Surrogate-model predictions

Crystal	Space group	System	Functional	Binding energy of the complex for Cu_Hf[0] + Kᵢ[+1] → (Cu_Hf–Kᵢ)[+1] (> 0 is attractive) [eV]
monoclinic HfO2	P21/c	Cu on Hf's site next to interstitial K	estimated HSE06	0.91